Machine-learning estimates, not calculations

- PdP₂O₆ (010) (Pmna)/LiRhO₂ (101̄4) (R3̄m) junction: estimated r2SCAN+rVV10 W_sep 0.99 J m⁻²
- FeCo (110) (Pm3̄m)/CaPtO₃ (110) (Cmcm) junction: estimated r2SCAN+rVV10 (remark: this method failed a lab check: work of separation) W_sep 3.19 J m⁻²